B2S2 [P6_3/mmc, no. 194], B vacancy (Va_B) diffusion, ion charge: 1, path: the easiest; ML-r2SCAN on a learned potential's paths; migration barrier: 1.78 eV
Bi3Pb3Ge2SbO14 [P321, no. 150], Pb vacancy (Va_Pb) diffusion, ion charge: 2, path: the easiest; ML-r2SCAN on a learned potential's paths; migration barrier: 1.71 eV
manganese distannide (MnSn2) [I4/mcm, no. 140], Mn vacancy (Va_Mn) diffusion, path: the easiest; ML-r2SCAN on a learned potential's paths; migration barrier: 0.96 eV
RaRbAs [P6_3/mmc, no. 194], interstitial Rb (Rb_i) diffusion, ion charge: 2, path: the easiest; ML-r2SCAN on a learned potential's paths; migration barrier: 0.18 eV
NiYBaO4 [P4_32_12, no. 96], Ni vacancy (Va_Ni) diffusion, ion charge: 3, path: the easiest; ML-r2SCAN+U on a learned potential's paths; migration barrier: 2.32 eV
CsTmSiS4 [P212121], Cs migration by the interstitial mechanism, charge: 1, path: the easiest; ML-r2SCAN+rVV10 on a learned potential's paths; migration barrier: 0.28 eV
Gd2Ni2In [Cmmm], Ni migration by the vacancy mechanism, path: the easiest; ML-r2SCAN on a learned potential's paths; migration barrier: 0.87 eV
Zr2InCBi [P-3m1, no. 164], interstitial C (C_i) diffusion, path: the easiest; ML-r2SCAN on a learned potential's paths; migration barrier: 1.02 eV
V2Al2ErO7 [C2/c, no. 15], O vacancy (Va_O) diffusion, ion charge: -2, path: the easiest; ML-r2SCAN+U on a learned potential's paths; migration barrier: 1.09 eV
Sn2MgO5 [Cmcm, no. 63], Mg vacancy (Va_Mg) diffusion, ion charge: 2, path: the easiest; ML-r2SCAN on a learned potential's paths; migration barrier: 1.87 eV
Zn12Ir [Im-3, no. 204], interstitial Zn (Zn_i) diffusion, path: the easiest; ML-r2SCAN on a learned potential's paths; migration barrier: 0.16 eV
ZrBa2Se4 [I4/mmm, no. 139], Se vacancy (Va_Se) diffusion, ion charge: -2, path: the easiest; ML-r2SCAN+rVV10 on a learned potential's paths; migration barrier: 0.65 eV
SrBa5O6 [C2/m, no. 12], O vacancy (Va_O) diffusion, ion charge: -2, path: the easiest; ML-r2SCAN on a learned potential's paths; migration barrier: 0.85 eV
Cu2Ca3As8O27 [Pm, no. 6], Cu vacancy (Va_Cu) diffusion, ion charge: 1, path: the easiest; ML-HSE06 on a learned potential's paths; migration barrier: 1.73 eV
Pb9SnSr2Cs4 [Fm-3m, no. 225], interstitial Sr (Sr_i) diffusion, ion charge: 2, path: the easiest; ML-HSE06 on a learned potential's paths; migration barrier: 0.55 eV
Mn8CoSbAu8Se16 [Pnma, no. 62], Se vacancy (Va_Se) diffusion, path: the easiest; ML-r2SCAN on a learned potential's paths; migration barrier: 1.12 eV
BaZrWSe6 [P-31c], Ba migration by the vacancy mechanism, charge: 2, path: the easiest; ML-r2SCAN on a learned potential's paths; migration barrier: 1.21 eV
spinel cobalt(II) orthosilicate, Co vacancy (Va_Co) diffusion, ion charge: 2, path: the easiest; ML-HSE06 on a learned potential's paths; migration barrier: 0.82 eV
Ti2O7S [C2/m, no. 12], interstitial S (S_i) diffusion, ion charge: 2, path: the easiest; ML-r2SCAN on a learned potential's paths; migration barrier: 1.30 eV
HfMgTeO6 [P-31c, no. 163], O vacancy (Va_O) diffusion, ion charge: -2, path: the easiest; ML-r2SCAN on a learned potential's paths; migration barrier: 1.12 eV
cadmium selenide (CdSe) [Pnma, no. 62], Se vacancy (Va_Se) diffusion, ion charge: -2, path: the easiest; ML-HSE06 on a learned potential's paths; migration barrier: 0.89 eV
SrSbTe2W3O18 [I-43m, no. 217], interstitial Sb (Sb_i) diffusion, ion charge: 2, path: the easiest; ML-r2SCAN on a learned potential's paths; migration barrier: 1.14 eV
TaFeAcSrO6 [P-1, no. 2], O vacancy (Va_O) diffusion, ion charge: -2, path: the easiest; ML-r2SCAN on a learned potential's paths; migration barrier: 0.91 eV
MgCuSi4O10 [P4/ncc], Mg migration by the vacancy mechanism, charge: 2, path: the easiest; ML-HSE06 on a learned potential's paths; migration barrier: 2.20 eV
C4H12AgNTe5 [Cc, no. 9], Ag vacancy (Va_Ag) diffusion, ion charge: 1, path: the easiest; ML-HSE06 on a learned potential's paths; migration barrier: 0.30 eV
GaCuSiTe4 [I-4, no. 82], interstitial Ga (Ga_i) diffusion, ion charge: 2, path: the easiest; ML-r2SCAN on a learned potential's paths; migration barrier: 0.71 eV
LuSe2 [C2/m, no. 12], interstitial Lu (Lu_i) diffusion, ion charge: 1, path: the easiest; ML-r2SCAN on a learned potential's paths; migration barrier: 1.23 eV
Si15O8N14 [Ama2], Si migration by the vacancy mechanism, charge: 2, path: the easiest; ML-HSE06 on a learned potential's paths; migration barrier: 2.41 eV
FeSn [P6/mmm], Fe migration by the vacancy mechanism, path: the easiest; ML-r2SCAN on a learned potential's paths; migration barrier: 1.34 eV
NiWO4 [P2/c], O migration by the vacancy mechanism, charge: -2, path: the easiest; ML-r2SCAN+rVV10 on a learned potential's paths; migration barrier: 1.34 eV
MgS [F-43m], Mg migration by the interstitial mechanism, charge: 2, path: the easiest; ML-r2SCAN on a learned potential's paths; migration barrier: 1.04 eV